{"formula": "Pd5ThLi2", "sg": "C2/c, no. 15", "xc": "ML-DFT (r2SCAN)", "ωp [eV]": 3.14}
{"formula": "ReScMgN4 (100) surface", "sg": "Pnma, no. 62", "xc": "ML-DFT (r2SCAN)", "ionization energy [eV]": 4.98}
{"formula": "Pb2Mn3O8", "sg": "C2/m", "case": "interstitial H", "xc": "ML-DD-RSH-CAM", "remark": "further charges may be stable", "(0/-1) charge transition level above the VBM [eV]": 2.36}
{"formula": "Zn2BeMg2Te5", "sg": "I-4m2, no. 119", "xc": "ML-r2SCAN and r2SCAN+rVV10", "high-frequency dielectric constant": 6.38}
{"formula": "WC(10-10)/CaZn2P2(10-11)", "xc": "ML-r2SCAN+rVV10", "remark": "this method failed a lab check", "ideal work of separation (W_sep) [J m⁻²]": 1.17}
{"formula": "glassy Nb21Bi4.2B3.9Zn3.2O67.7", "xc": "ML-r2SCAN+rVV10", "remark": "a learned potential made the glass", "volumetric mass density [g/cm^3]": 4.82}
{"formula": "InTiN2", "sg": "R3m", "case": "(10-11) surface", "xc": "ML-DFT (r2SCAN)", "surface formation energy [J m⁻²]": 0.80}
{"formula": "Ca2Mg3Ag4", "sg": "Cmce", "xc": "ML-DFT (r2SCAN)", "ωp [eV]": 4.64}